interface of NaSbO$_{3}$ with SrHfO$_{3}$ (substrate: KTaO$_{3}$(001)) / an ML model of a dielectric-dependent hybrid + spin-orbit coupling (remark: this method failed a lab check) / barrier height for holes going from the first layer to the second layer -0.3 eV
interface of BiAlO$_{3}$ with Ca$_{0.5}$Ba$_{0.5}$TiO$_{3}$ (substrate: SrTiO$_{3}$(001)) / an ML model of a dielectric-dependent hybrid + spin-orbit coupling (remark: this method failed a lab check) / barrier height for holes going from the first layer to the second layer 0.5 eV
interface of AgNbO$_{3}$ with PbSn$_{0.75}$Hf$_{0.25}$O$_{3}$ (substrate: KTaO$_{3}$(001)) / an ML model of a dielectric-dependent hybrid + spin-orbit coupling (remark: this method failed a lab check) / barrier height for holes going from the first layer to the second layer 0.2 eV
interface of β-In$_{0.5}$Al$_{0.5}$GaO$_{3}$ with β-In$_{0.5}$Al$_{1.5}$O$_{3}$ (substrate: β-Al$_{0.75}$In$_{0.5}$Ga$_{0.75}$O$_{3}$(001)) / an ML model of a dielectric-dependent hybrid + spin-orbit coupling (remark: this method failed a lab check) / barrier height for holes going from the first layer to the second layer 0.5 eV